Estimates for ideal, clean interfaces

{"compound": "monoclinic Co₂Al₉(001) grown on cubic CoO(100)", "method": "ML-r²SCAN+rVV10", "remark": "this method failed a lab check: work of separation", "W_sep [J m-2]": 1.5}
{"compound": "orthorhombic ScGe₂(021) grown on hexagonal YB₂(11-20)", "method": "ML-r²SCAN+rVV10", "W_sep [J m-2]": 2.5}
{"compound": "delafossite PtCoO₂(01-12) grown on hexagonal Cr₂AlC(10-10)", "method": "ML-r²SCAN+rVV10", "W_sep [J m-2]": 2.5}
{"compound": "trigonal HfTe₂(0001) grown on orthorhombic AuSn₄(001)", "method": "ML-r²SCAN+rVV10", "W_sep [J m-2]": 0.4}
{"compound": "fcc Cu(110) grown on trigonal Er₂O₂Se(01-11)", "method": "ML-r²SCAN+rVV10", "remark": "this method failed a lab check: work of separation", "W_sep [J m-2]": 1.3}
{"compound": "face-centered cubic Pt(111) grown on cubic AlP(111)A", "method": "ML-r²SCAN+rVV10", "remark": "this method failed a lab check: work of separation", "W_sep [J m-2]": 3.3}
{"compound": "cubic TiIr₃(110) grown on tetragonal Nb₄O₅(100)", "method": "ML-r²SCAN+rVV10", "W_sep [J m-2]": 4.6}
{"compound": "hexagonal TaB₂(0001) grown on cubic ZnGa₂O₄(111)", "method": "ML-r²SCAN+rVV10", "remark": "this method failed a lab check: work of separation", "W_sep [J m-2]": 3.7}
{"compound": "pyrite-type PdAs₂(110) grown on monoclinic Ta₂Se₃(10-1)", "method": "ML-r²SCAN+rVV10", "W_sep [J m-2]": 0.6}
{"compound": "Im-3m Cr(111) on Fd-3m LaMg2(111)", "method": "ML-r²SCAN+rVV10", "W_sep [J m-2]": 2.4}
{"compound": "monoclinic TaSb₂(10-1) grown on hcp Er(0001)", "method": "ML-r²SCAN+rVV10", "W_sep [J m-2]": 2.4}
{"compound": "face-centered cubic Al(100) grown on P-AuBr(001)", "method": "ML-r²SCAN+rVV10", "remark": "this method failed a lab check: work of separation", "W_sep [J m-2]": 0.3}
{"compound": "cubic ZnS(111)A grown on trigonal Pd₃P₂S₈(0001)", "method": "ML-r²SCAN+rVV10", "W_sep [J m-2]": 0.4}
{"compound": "cubic ZrN(100) grown on tetragonal MgF₂(100)", "method": "ML-r²SCAN+rVV10", "remark": "this method failed a lab check: work of separation", "W_sep [J m-2]": 0.7}
{"compound": "tetragonal WSi₂(101) grown on cubic SrTe(100)", "method": "ML-r²SCAN+rVV10", "remark": "this method failed a lab check: work of separation", "W_sep [J m-2]": 0.7}
{"compound": "hexagonal ScTe(10-10) grown on cubic CoAl(111)", "method": "ML-r²SCAN+rVV10", "W_sep [J m-2]": 2.2}
{"compound": "tetragonal RuIn₃(101) grown on cubic ZrO₂(110)", "method": "ML-r²SCAN+rVV10", "W_sep [J m-2]": 0.9}
{"compound": "CuZn(110) bonded to KBr(110)", "method": "ML-r²SCAN+rVV10", "remark": "this method failed a lab check: a work of adhesion's change between two substrates", "W_sep [J m-2]": 0.4}
{"compound": "cubic LuMg(100) grown on t-ZrO₂(001)", "method": "ML-r²SCAN+rVV10", "remark": "this method failed a lab check: work of separation", "W_sep [J m-2]": 3.1}
{"compound": "orthorhombic perovskite SrNbO₃(010) grown on hexagonal NbN(10-10)", "method": "ML-r²SCAN+rVV10", "W_sep [J m-2]": 2.5}
{"compound": "Ir(111) on Y-ended YB2(11−21) (aluminium diboride structure)", "method": "ML-r²SCAN+rVV10", "remark": "this method has passed no lab check, and failed one on pairs that react", "W_sep [J m-2]": 3.5}
{"compound": "Cmcm CaAg(010) on Fm-3m LaH2(111)", "method": "ML-r²SCAN+rVV10", "W_sep [J m-2]": 0.8}
{"compound": "orthorhombic Sb₂S₃(100) grown on hexagonal PbI₂(0001) [4H polytype]", "method": "ML-r²SCAN+rVV10", "W_sep [J m-2]": 0.2}
{"compound": "cubic PtSn₂(111) grown on layered perovskite Ca₃Ti₂O₇(100)", "method": "ML-r²SCAN+rVV10", "remark": "this method failed a lab check: work of separation", "W_sep [J m-2]": 0.8}
{"compound": "B1 HoAs(100) grown on orthorhombic PtGe₂(110)", "method": "ML-r²SCAN+rVV10", "W_sep [J m-2]": 1.3}
{"compound": "Ca(001) on RuSi(110) (caesium chloride structure)", "method": "ML-r²SCAN+rVV10", "remark": "this method has passed no lab check, and failed one on pairs that react", "W_sep [J m-2]": 2.1}
{"compound": "Ru(0001) bonded to Ti-terminated Ti₃AlC₂(0001)", "method": "ML-r²SCAN+rVV10", "remark": "this method has passed no lab check, and failed one on pairs that react", "W_sep [J m-2]": 5.5}
{"compound": "tetragonal Pt₂Si(101) grown on monoclinic Ta₂Te₃(20-1)", "method": "ML-r²SCAN+rVV10", "W_sep [J m-2]": 0.9}
{"compound": "cubic TiRu(111) grown on C49 HfGe₂(010)", "method": "ML-r²SCAN+rVV10", "W_sep [J m-2]": 4.2}
{"compound": "CsCl-type TiTc(111) grown on monoclinic YNbO₄(22-1)", "method": "ML-r²SCAN+rVV10", "remark": "this method failed a lab check: work of separation", "W_sep [J m-2]": 1.7}
{"compound": "cubic YZn(111) grown on cubic Ir(111)", "method": "ML-r²SCAN+rVV10", "W_sep [J m-2]": 4.3}
{"compound": "F-43m CuCl(100) on Fm-3m ThO2(110)", "method": "ML-r²SCAN+rVV10", "W_sep [J m-2]": 1.1}